Machine-learning estimates, not calculations

cubic LaRu2(100)/C54 RuAl2(001) interface | ML-predicted r2SCAN+rVV10 (remark: this method failed a lab check: work of separation) | work of separation W_sep 3 J m⁻²
orthorhombic Ni2Si(101)/hexagonal Zr5Al3C(10-10) interface | ML-predicted r2SCAN+rVV10 | work of separation W_sep 3.8 J m⁻²
hexagonal TaS2(0001)/cubic PbSe(110) interface | ML-predicted r2SCAN+rVV10 (remark: this method failed a lab check: work of separation) | work of separation W_sep 0.5 J m⁻²
orthorhombic PtGe2(110)/tetragonal TiAlN2(001) [rock salt (100)] interface | ML-predicted r2SCAN+rVV10 | work of separation W_sep 1.7 J m⁻²
tetragonal SrCu2O2(100)/cubic K2Se(111) interface | ML-predicted r2SCAN+rVV10 | work of separation W_sep 0.8 J m⁻²
bct In(001)/tetragonal Ir3Si(001) interface | ML-predicted r2SCAN+rVV10 | work of separation W_sep 3.3 J m⁻²
hexagonal Mg(0001)/cubic Si(100) interface | ML-predicted r2SCAN+rVV10 (remark: this method failed a lab check: work of separation) | work of separation W_sep 1.9 J m⁻²
LiNbO3(11−20)/Nb(110) interface | ML-predicted r2SCAN+rVV10 (remark: this method failed a lab check: a work of adhesion's change between two substrates) | work of separation W_sep 2.5 J m⁻²